* Ra2SrBr6 (Immm): ML-r2SCAN+rVV10 shifted to the HSE06 gap predicted optical absorption onset relative to E_g 0.251 eV
* Zr4Bi2As (I-42d): ML-r2SCAN reflectance dip wavelength 464 nm
* W2O3(PO4)2 (Pnma), antimony replacing tungsten: ML-HSE06 (remark: further charges may be stable) E_CBM - E(+/0) 2.49 eV
* YbMgPtH4 (P213): ML-r2SCAN predicted minimum direct energy gap 0.71 eV
* LiY2GaO (Immm): ML-r2SCAN theoretical density 5.02 g cm⁻³
* Tl2InBr3 (R-3c): ML-r2SCAN+SOC valence-band spin-splitting constant 0.0000 eV Å
* Ca2Ti3S8 (C2/m): ML-r2SCAN universal elastic anisotropy (A_U) 2.23
* Y3NbSiS7 (P63): ML-r2SCAN electron Fröhlich parameter α_e 1.22